Machine-learning estimates, not calculations

## monoclinic HfO2, extra Na atom between lattice sites paired with the Cu_i defect at nearest-neighbour distance
ML-estimated HSE06 results
remark: shallow levels aren't counted
0/-1 charge-state transition energy above the VBM: 5.66 eV